Within ML-r2SCAN+rVV10, monoclinic V₂O₅ [P2] (remark: without LO-TO splitting) is found to have a highest phonon wavenumber at q = 0 (without LO–TO splitting) of 1044 cm⁻¹.